Estimated by a model fitted to DFT

{"formula": "HfO2", "sg": "Pca21", "case": "In-Te pair (In_Hf–Te_O)", "xc": "ML-predicted HSE06", "binding energy E_b (neutral pair from neutral constituents, energy cost of separating the pair) [eV]": 1.86}
{"formula": "alpha-quartz SiO2", "sg": "P3221", "case": "As on O's site next to interstitial Cu", "xc": "ML-HSE06", "remark": "shallow levels aren't counted", "(1+/2+) double donor level above the valence band [eV]": 1.3}
{"formula": "bixbyite In2O3", "sg": "Ia-3", "case": "C-Mn pair (C_O–Mn_i)", "xc": "surrogate HSE06", "binding energy E_b (C_O (q = +2) + Mn_i (q = 0) + e⁻ -> (C_O–Mn_i) (q = +1), energy cost of separating the pair) [eV]": 1.21}
{"formula": "4H-SiC", "sg": "P63mc", "case": "Al on C's site next to Sc on Si's site", "xc": "ML-HSE06", "remark": "shallow levels aren't counted", "(2+/3+) triple donor level above the valence band [eV]": 0.28}
{"formula": "monoclinic ZrO2", "sg": "P21/c", "case": "Mo on Zr's site next to a vacancy of O", "xc": "ML-estimated HSE06", "binding energy E_b (Mo_Zr (q = 0) + V_O (q = +2) -> (Mo_Zr–V_O) (q = +2), energy cost of separating the pair) [eV]": 0.35}
{"formula": "zincblende SZn", "case": "As-vacancy pair (As_Zn–V_Zn)", "xc": "ML-HSE06", "binding energy E_b (E_F at the VBM, energy cost of separating the pair) [eV]": 0.26}
{"formula": "alpha-Al2O3", "sg": "R-3c", "case": "F on O's site next to Lu on Al's site", "xc": "ML-HSE06", "binding energy E_b (F_O (q = -1) + Lu_Al (q = 0) -> (F_O–Lu_Al) (q = -1), energy cost of separating the pair) [eV]": 1.29}
{"formula": "2H-S2W", "case": "C-Mn pair (C_S–Mn_i)", "xc": "surrogate HSE06", "binding energy E_b (E_F at the VBM, energy cost of separating the pair) [eV]": 1.6}
{"formula": "alpha-quartz GeO2", "sg": "P3121", "case": "As-Ti pair (As_O–Ti_Ge)", "xc": "ML-HSE06", "remark": "shallow levels aren't counted", "(4+/5+) transition level above the valence band [eV]": 0.31}
{"formula": "2H-MoS2", "sg": "P63/mmc", "case": "C-Na pair (C_S–Na_Mo)", "xc": "ML-predicted HSE06", "remark": "shallow levels aren't counted", "(3-/2-) triple acceptor level above the valence band [eV]": 1.26}
{"formula": "c-Si", "case": "B-O pair (B_Si–O_Si)", "xc": "ML-predicted HSE06", "binding energy E_b (B_Si (q = -1) + O_Si (q = +1) -> (B_Si–O_Si) (q = 0), energy cost of separating the pair) [eV]": 0.83}
{"formula": "zincblende GeSi", "case": "B-O pair (B_Si–O_Ge), ordered alloy phase", "xc": "ML-predicted HSE06", "binding energy E_b (B_Si (q = -1) + O_Ge (q = +1) -> (B_Si–O_Ge) (q = 0), energy cost of separating the pair) [eV]": 0.73}